Approximate values from a learned model for possibly hypothetical materials (not first-principles results):

Task: estimate the ML-DFT (r2SCAN) result for amorphous Y51Si31Ti11Ta7 oxide (remark: a learned potential made the glass).
Answer: estimated band gap (tail states included) 3.57 eV

Task: estimate the ML-hybrid DFT (HSE06) result for amorphous Sb64Sr36 oxynitride with 38% N (remark: a learned potential made the glass).
Answer: estimated band gap (tail states included) 2.80 eV

Q: What does ML-hybrid DFT (HSE06) give for amorphous Se-Si-Ge (14 at.% Si and 5 at.% Ge, balance Se) (remark: a learned potential made the glass)?
A: The estimated bandgap without tail states is 2.47 eV.

Task: estimate the ML-hybrid DFT (HSE06) result for amorphous As41S59 (remark: a learned potential made the glass).
Answer: estimated bandgap without tail states 2.68 eV

Q: What does ML-hybrid DFT (HSE06) give for amorphous Si50Mg29Al21 oxide (remark: a learned potential made the glass)?
A: The estimated band gap (tail states included) is 5.46 eV.

Task: estimate the ML-hybrid DFT (HSE06) result for amorphous Te-Ge (18 at.% Ge, balance Te) (remark: a learned potential made the glass).
Answer: estimated bandgap without tail states 1.23 eV

Task: estimate the ML-hybrid DFT (HSE06) result for amorphous Te-Se-As-Sb (35 at.% Se, 25 at.% As and 4 at.% Sb, balance Te) (remark: a learned potential made the glass).
Answer: estimated bandgap without tail states 1.58 eV

Task: estimate the ML-r2SCAN+D3 result for amorphous Bi17Si10Se73 (remark: a learned potential made the glass).
Answer: estimated bandgap without tail states 1.50 eV

Task: estimate the ML-DFT (r2SCAN) result for amorphous Al62Mg18Si14Ti6 oxide (remark: a learned potential made the glass).
Answer: estimated band gap (tail states included) 3.36 eV

Q: What does ML-hybrid DFT (HSE06) give for amorphous silicon scandium oxide (Si0.89Sc0.11O1.945) (remark: a learned potential made the glass)?
A: The estimated band gap (tail states included) is 6.05 eV.

Q: What does ML-r2SCAN+D3 give for amorphous Ge16Si11Sb5S50Se18 (remark: a learned potential made the glass)?
A: The estimated bandgap without tail states is 2.27 eV.

Task: estimate the ML-DFT (r2SCAN) result for amorphous aluminum germanium tantalum yttrium oxide (Ge/(Al+Ge+Ta+Y) = 0.19, Ta/(Al+Ge+Ta+Y) = 0.17, Y/(Al+Ge+Ta+Y) = 0.02) (remark: a learned potential made the glass).
Answer: estimated band gap (tail states included) 3.96 eV

Task: estimate the ML-hybrid DFT (HSE06) result for amorphous S-Se-Ge-Sb (19 at.% Se, 18 at.% Ge and 13 at.% Sb, balance S) (remark: a learned potential made the glass).
Answer: estimated bandgap without tail states 2.65 eV

Q: What does ML-hybrid DFT (HSE06) give for amorphous Si72La15Sc13 oxide (remark: a learned potential made the glass)?
A: The estimated band gap (tail states included) is 5.79 eV.

Q: What does ML-hybrid DFT (HSE06) give for amorphous SiMgLaON (21.2 at.% Si, 17 at.% Mg, 4.2 at.% La, 41.5 at.% O and 16.1 at.% N) (remark: a learned potential made the glass)?
A: The estimated band gap (tail states included) is 4.28 eV.

Task: estimate the ML-hybrid DFT (HSE06) result for amorphous silicon yttrium lanthanum titanium oxide (Y/(Si+Y+La+Ti) = 0.29, La/(Si+Y+La+Ti) = 0.25, Ti/(Si+Y+La+Ti) = 0.09) (remark: a learned potential made the glass).
Answer: estimated band gap (tail states included) 4.95 eV

Task: estimate the ML-hybrid DFT (HSE06) result for amorphous Se-Ga (29 at.% Ga, balance Se) (remark: a learned potential made the glass).
Answer: estimated bandgap without tail states 1.99 eV

Q: What does ML-hybrid DFT (HSE06) give for amorphous S-Si-Ga-As (21 at.% Si, 17 at.% Ga and 12 at.% As, balance S) (remark: a learned potential made the glass)?
A: The estimated bandgap without tail states is 2.65 eV.

Q: What does ML-hybrid DFT (HSE06) give for amorphous SiAlScON (28.2 at.% Si, 6.2 at.% Al, 2.2 at.% Sc, 52 at.% O and 11.4 at.% N) (remark: a learned potential made the glass)?
A: The estimated band gap (tail states included) is 4.68 eV.

Q: What does ML-r2SCAN+D3 give for amorphous Ge20As27Te53 (remark: a learned potential made the glass)?
A: The estimated bandgap without tail states is 1.01 eV.

Q: What does ML-hybrid DFT (HSE06) give for amorphous Se-Ge-Te (32 at.% Ge and 26 at.% Te, balance Se) (remark: a learned potential made the glass)?
A: The estimated bandgap without tail states is 1.68 eV.

Q: What does ML-DFT (r2SCAN) give for amorphous Si71S29 oxide (remark: a learned potential made the glass)?
A: The estimated band gap (tail states included) is 4.86 eV.

Task: estimate the ML-r2SCAN+D3 result for amorphous Te-Ga-Ge-Sb (10 at.% Ga, 5 at.% Ge and 4 at.% Sb, balance Te) (remark: a learned potential made the glass).
Answer: estimated bandgap without tail states 0.89 eV

Task: estimate the ML-r2SCAN+D3 result for amorphous Te-Si-S-Ge (17 at.% Si, 8 at.% S and 4 at.% Ge, balance Te) (remark: a learned potential made the glass).
Answer: estimated bandgap without tail states 1.15 eV